| crystal | symmetry | case | method | result |
|---|---|---|---|---|
| triclinic C13H21BrMgO | P-1 | - | ML-r²SCAN+rVV10, averaged at 300 K | average hole effective mass 9 m0 |
| Cd12Hg8Te5S15 | P-4m2 | - | ML-HSE06 with spin-orbit coupling where it matters, averaged at 300 K, over all directions | average effective mass of holes with the HSE06 hybrid functional 0.6 m0 |
| cubic Cu2MgMn3O8 | P4332 | - | ML-r²SCAN+U | hole effective mass 4 m0 |
| In3ScSe6 | P21/m | - | ML-r²SCAN+rVV10 | hole effective mass 0.9 m0 |
| trigonal HgPtTe2Cl2 | P-3m1 | - | ML-r²SCAN+rVV10 | hole effective mass 1.0 m0 |
| Y5Si6Ge4N9O6 | P6322 | - | ML-r2SCAN | hole effective mass 0.7 m0 |
| trigonal Rb3K(TeO3)2 | P-3m1 | carriers: holes | ML-HSE06 with spin-orbit coupling where it matters, averaged at 300 K, over all directions | average effective mass of holes with the HSE06 hybrid functional 4 m0 |
| rhombohedral ZnCd3Co2H12 | R3m | - | ML-r2SCAN | hole effective mass 1.2 m0 |
| Pr2Zr2O7 | Fd-3m | - | ML-r2SCAN | hole effective mass 1.7 m0 |
| Ir(HSeO4)2·H2O | P21/c | - | ML-r²SCAN+rVV10 | hole effective mass 8 m0 |
| hexagonal Gd2Si3O9 | P63/mcm | - | ML-r²SCAN, averaged at 300 K, over all directions | average hole effective mass 2.3 m0 |
| tetragonal LiZnScF6 | P42nm | - | ML-r2SCAN | hole effective mass 4 m0 |